Surrogate-model predictions

[ML-estimated HSE06] monoclinic HfO2, nearest-neighbor pair of Lu substituting for Hf and substitutional Al on the Hf sublattice: binding energy (positive if they attract) (between neutral defects) = 1.52 eV
[ML-predicted HSE06] wurtzite GaN, S_N-Ni_i pair: complex binding energy, S_N(+1) + Ni_i(+1) → S_N–Ni_i(+2) = -0.62 eV
[ML-HSE06] 3C-SiC, Cl_C-H_i complex: binding energy (positive if they attract) (Cl_C(+1) + H_i(-1) → Cl_C–H_i(0)) = 1.48 eV
[estimated HSE06] diamond cubic Si [Fd-3m], first-neighbour pair formed by a single Cr interstitial and Bi at a site normally held by Si: pair binding energy at total charge +2 = -0.31 eV